1. Cs4Sn2S5 [P-1]: ML-r2SCAN+rVV10 minimum lattice thermal conductivity 0.29 W/(m K)
2. Cr4Si4O13 [P-1]: ML-r2SCAN+U predicted least direct gap 1.5 eV
3. DyNb3O9 [C2221]: ML-r2SCAN meta-GGA distance to the next conduction band 0.1 eV
4. CaAu2B [P6222]: ML-r2SCAN meta-GGA cohesive energy with spin-orbit coupling 4.4 eV/atom
5. Sr8ZnBi3AsN2 [P2/c]: ML-r2SCAN+rVV10 distance to the next valence band 0.01 eV
6. As2SeO6(001) slab [P21212]: ML-r2SCAN+rVV10 tensile surface stress averaged over directions 0.0 N/m
7. BaCa2Bi2 [P-3m1], calculated at 300 K: ML-r2SCAN meta-GGA median free path (heat carriers) 38 nm
8. La3GaO [Pmmm]: ML-r2SCAN meta-GGA reflectance (dip in reflectance) 55 %
9. PaPdSb [P63/mmc]: ML-r2SCAN meta-GGA interband ε2 (0.5 eV) 21
10. LiCd2P [Pbcm]: ML-r2SCAN meta-GGA volume 19 Å³ per atom
11. SrTb2ZnSn2 [Pc]: ML-r2SCAN meta-GGA resistivity times mean free path along worst axis 105 ×10⁻¹⁶ Ω m²
12. Fe3Ni4Al8 [Pm-3m]: ML-r2SCAN meta-GGA cohesive energy 4.5 eV/atom
13. Si4InGe7 [I-4m2]: ML-r2SCAN meta-GGA interband ε2 (0.5 eV) 9
14. BiFeO3(11-20) [R3c] on SrTa4O11(11-20) [P6322]: ML-r2SCAN+rVV10 shortest distance across 1.9 Å
15. Cs4Ca3Cl10 [I4/mmm]: ML-HSE06 hybrid DFT predicted band gap with spin-orbit coupling 6.6 eV
16. CuAuO2S2 [P21/m]: ML-r2SCAN shifted to the HSE06 gap refractive index at long wavelengths 3.0
17. YNHCl [R-3m]: ML-HSE06 hybrid DFT predicted least direct gap 4.7 eV
18. C4H6NaN3O5 [Pnma]: ML-r2SCAN+rVV10 cohesive energy 4.7 eV/atom
19. AlNSCl3 [P21/c]: ML-r2SCAN+rVV10 shifted to the HSE06 gap refractive index at 589 nm 1.9
20. KLi2ScCl6 [P-6m2]: ML-r2SCAN+rVV10 shifted to the HSE06 gap predicted onset above band gap 0.11 eV
21. ScRh3 deposited on CdSe(000-1): ML-r2SCAN with HSE06 band edges (remark: this method failed a lab check) hole barrier 1.5 eV
22. ScNiAs [F-43m]: ML-r2SCAN meta-GGA largest thickness coupling k2 0.3 %
23. NiAl(110)/Zr-terminated SrZrO3(101) (orthorhombic perovskite type) interface: ML-r2SCAN+rVV10 (remark: this method failed a lab check) contact angle 106 degrees
24. Ca2RuIr3 [R-3m]: ML-r2SCAN meta-GGA highest plasma frequency 4.2 eV
25. Sr3YNi8 [R3m]: ML-r2SCAN meta-GGA interband ε2 (2 eV) 17
26. amorphous Nb0.95Si0.05O2.475: ML-r2SCAN with HSE06's shift (remark: a learned potential made the glass; this method failed a lab check) refractive index at 633 nm 2.10
27. caesium telluride (Cs2Te) [Pnma]: ML-r2SCAN meta-GGA r2SCAN gap without the coupling 2.5 eV
28. ordered Ti7Ta0.5Nb0.5 [Amm2]: ML-r2SCAN meta-GGA resistivity times mean free path along worst axis 26 ×10⁻¹⁶ Ω m²
29. Al4In4Sb3As2P3 [Cm]: ML-HSE06 hybrid DFT predicted band gap with spin-orbit coupling 1.1 eV
30. In0.8125Ga0.1875As/In0.75Al0.25As on InP(001): ML-HSE06 with spin–orbit coupling predicted second layer's gap 0.9 eV
31. ScCu4Be [P-6m2]: ML-r2SCAN meta-GGA states at Fermi level 0.52 per eV per atom
32. LiGaSiF6 [P312]: ML-r2SCAN meta-GGA hole density of states mass 2.7 m_e